β-(AlxIn1−x)2O3 (x = 0.75)/β-(AlxGa1−x)2O3 (x = 0.375) heterojunction, strained to β-Al0.75In0.25GaO3 (010) by an ML model of a dielectric-dependent hybrid+SOC (remark: this method failed a lab check) => barrier height for electrons going from the first layer to the second layer -0.02 eV
Ba2Mg4PtTe3 (space group P-4m2, #115) by ML-r2SCAN => predicted bandgap 0.00 eV
amorphous Al0.5Pr0.5O1.29N0.14 on InGaAs2 by ML-r2SCAN with hybrid band edges (remark: a learned potential made the glass; this method failed a lab check; 4f levels left out) => ΔEc (insulator relative to the semiconductor) 2.72 eV
LaOCl (001) [P4/nmm]/Ni2In3 (10-10) [P-3m1] interface by ML-r2SCAN+rVV10 (remark: this method failed a lab check) => work of separation per unit area 0.44 J/m²
BaAu2SiSe3S (space group P1, #1) by ML-r2SCAN+rVV10 (remark: without LO-TO splitting) => maximum zone-center phonon frequency (no LO-TO splitting) 472 1/cm
YSb (100) [Fm-3m]/TiSi (210) [Pnma] interface by ML-r2SCAN+rVV10 (remark: this method failed a lab check) => work of separation per unit area 1.33 J/m²
Cs2H3IBr2 (space group Pnma, #62) by ML-r2SCAN+rVV10 => hole effective mass 4.2 m₀
(001) Na2Au9Hg surface (space group P4/mmm, #123) by ML-r2SCAN => E_surf 0.67 J/m²
Mg6IrO8 (space group Fm-3m), neutral O vacancy, O-rich by ML-r2SCAN => defect formation enthalpy ΔHf 4.41 eV
indium (In) (space group R-3m, #166), dilute Ga solute by ML-r2SCAN+rVV10 => impurity solution energy relative to its pure element 0.45 eV
amorphous La0.55Al0.45O0.95N0.37 by ML-r2SCAN (remark: a learned potential made the glass) => static dielectric constant ε0 20.3
In0.875Ga0.125P0.4375Sb0.5625/Al0.5625Ga0.4375As0.25Sb0.75 heterojunction, strained to InP (001) by ML-HSE06+SOC (remark: this method failed a lab check) => barrier height for electrons going from the first layer to the second layer 0.62 eV
In0.625Al0.0625Ga0.3125P/GaAs0.625P0.375 on InSb(001) by ML-HSE06+SOC (remark: this method failed a lab check) => barrier height for holes going from the first layer to the second layer -0.34 eV
Rb2Tl3ThO6 (space group C2/m, #12) by ML-r2SCAN => hole effective mass 1.19 m₀
La4Co2Ni (space group I-42d, #122) by ML-r2SCAN => plasma frequency 1.57 eV
Y2GaAlO6 (space group P-1, #2) by ML-r2SCAN (remark: without LO-TO splitting) => maximum zone-center phonon frequency (no LO-TO splitting) 725 1/cm
Sr2La2Pd6Rh (space group P1, #1), neutral vacant Sr site, Sr-rich by ML-r2SCAN => defect formation enthalpy ΔHf 2.54 eV
AlSnTaO6 (space group Pnc2, #30) by ML-r2SCAN+rVV10 => formation enthalpy -2.81 eV per atom
FeCoSiSn (space group P-6c2, #188) by ML-r2SCAN => Drude plasma frequency calculated with r2SCAN 2.95 eV
amorphous Si93La7 oxynitride with 59% N by ML-r2SCAN (remark: a learned potential made the glass) => static dielectric constant ε0 8.2
CuScGeS4 (space group P21, #4) by ML-HSE06 => predicted bandgap 2.26 eV
BaCo4O8 (space group C2/m, #12) by ML-r2SCAN+U => me* 8.3 m₀
Ni4Pt4Cu (space group I4/mmm, #139) by ML-r2SCAN => plasma frequency 5.52 eV
Na3Sb4O10(SmO3) (space group P-1) by ML-r2SCAN => formation enthalpy -1.98 eV per atom